Estimates, from a fitted model

Columns: ML-estimated highest zone-center phonon frequency [cm^-1]; ML-estimated characteristic Debye temperature [K]; ML-estimated Young modulus [gigapascals]; ML-estimated shear modulus G [GPa]; ML-estimated atomic volume [Å³/atom]
Sm0.61Y0.39S, 278, 279, 110, 42.8, 22.0
Fe2.707Mg0.253Mn0.019Sc0.0002Ga0.0208O4 (space group Fd-3m), 677, 548, 160, 60, 10.58
TiFeSb, 277, 347, 150, 57, 17.56
Cd4Br3, 190, 149, 27, 10.1, 29.7
Hg2P2Sr, 270, 210, 72, 28.2, 23.8
Co2TeO6, 789, 574, 270, 103, 10.02